Properties predicted by machine learning (not simulated directly)

Rb3Ge2F11 (space group No. 5) by ML-r²SCAN => CBM effective mass 0.67 m_e
Sn3Cr in contact with a-Al2O3 by ML-r²SCAN (remark: a learned potential made the glass) => unrelaxed W_sep 0.43 J/m²
Cu10HgFe4Sn5S20 (space group No. 164) by ML-HSE06 => estimated E_gap 0.86 eV
BaAlCd4Zn2 (space group No. 166) by ML-r²SCAN => ωp 4.97 eV
fcc Cu(111)/orthorhombic TaVO5(100) interface by ML-r²SCAN+rVV10 with HSE06 band edges (remark: this method failed a lab check) => n-type Schottky barrier 0.05 eV
a-Ge17As26Te39Se18 by ML-r²SCAN+D3 (remark: a learned potential made the glass) => estimated band gap (tail states excluded) 1.16 eV
CaBa6P4 (space group I4/mmm) by ML-r²SCAN => elastic shear modulus 16.1 GPa
Rb2TaTe3 (space group P-1) by ML-r²SCAN+rVV10 => hole effective mass 6.2 m_e
Sr2YCoO5 (space group No. 1) by ML-r²SCAN => estimated E_gap 0.82 eV
LaAlxLu1−xO3 (x = 0.5)/KTaxNb1−xO3 (x = 0.75) heterojunction on SrZr0.75Ti0.25O3(001) by an ML model of a dielectric-dependent hybrid+SOC (remark: this method failed a lab check) => CBO (KTa0.75Nb0.25O3 − LaAl0.5Lu0.5O3) -3.21 eV
Ba2Sr6Ge4Se3S9 (space group No. 38) by ML-r²SCAN+rVV10 => CBM effective mass 0.37 m_e
amorphous Ge20Sb31S49 by ML-r²SCAN (remark: a learned potential made the glass) => static k value 18.2
film of cubic MgPd(110) on C15 NdMg2(100) by ML-r²SCAN+rVV10 (remark: this method failed a lab check) => W_sep 2.09 J/m²
AuSn/InGaAs2(110) stack by ML-r²SCAN with HSE06 band edges (remark: this method failed a lab check) => n-type Schottky barrier 0.09 eV
Ta2VN5 (space group P21/c) by ML-r²SCAN+rVV10 => hole effective mass 1.28 m_e
film of monoclinic Ba2Bi2O5(100) on trigonal SrMg2N2(0001) by ML-r²SCAN+rVV10 (remark: this method failed a lab check) => W_sep 0.68 J/m²